monoclinic Ni₇Pt₂(131) surface (C2/m) by ML-DFT (r2SCAN) → work function Φ 4.94 eV
trigonal SrCaSi₄(0001) surface (P3̄m1) by ML-DFT (r2SCAN) → work function Φ 2.66 eV